Predictions of a model fitted to DFT for real and hypothetical materials (not simulated directly):

crystal; space group; system; method; remark; result
Pr24Mg7Al; P4/mmm, no. 123; -; ML-r²SCAN; -; resistivity at 300 K 153 μΩ cm
amorphous Hf0.69Lu0.16Zr0.15O0.77N0.77; -; -; ML-r2SCAN+rVV10; a learned potential made the glass; density 9.3 g/cm³
Ti4Pt2Ga5; P2/m; -; ML-r²SCAN; -; predicted band gap 0.0 eV
(011) Na2Mg2O3 surface; P21/c, no. 14; -; ML-r²SCAN; -; surface energy 1.0 J/m2
Cu2CaSnS4; Pmn21, no. 31; vacant Cu site; ML-HSE06; further charges may be stable; transition level above valence band (0/-1) 0.1 eV
PbS(100)/Cu(110) interface, fit 3; -; -; ML-r2SCAN+rVV10; this method failed a lab check; work of separation 1.4 J/m²
SrSi2N4H2; C2/c, no. 15; -; ML-r2SCANh; without LO-TO splitting; highest zone-center phonon 3256 cm-1
NiAl(110)/InP(100) interface; -; -; ML-r2SCAN+rVV10; this method failed a lab check; work of separation 1.9 J/m²
Hf2SnPd9O24; Pc, no. 7; -; ML-r²SCAN; -; electron effective mass 1.8 m_e
monolayer PtSe2 on TiN(110); -; -; ML-r2SCAN+rVV10; -; unrelaxed work of separation 1.7 J/m²
(0001) La4AlSi surface; R3m, no. 160; -; ML-r²SCAN; -; work function 2.8 eV
amorphous Al0.5Ga0.5O0.91N0.39 on 4H-SiC; -; -; ML-r2SCAN with hybrid band edges; "a learned potential made the glass; this method failed a lab check"; electron barrier -0.4 eV
HgBe3Te4; P-43m, no. 215; Be vacancy hopping, ion charge: 2, path: the easiest; ML-r2SCAN+rVV10 on a learned potential's paths; -; migration barrier 1.4 eV
Al2TeS2; Cc, no. 9; -; ML-r²SCAN; -; electron effective mass 0.5 m_e
ZrGe2/AlAs(110); -; -; ML-r²SCAN; -; interface energy 0.8 J/m²
TiSb on c-BN(110); -; -; ML-r2SCAN with HSE06 band edges; this method failed a lab check; electron barrier 3.0 eV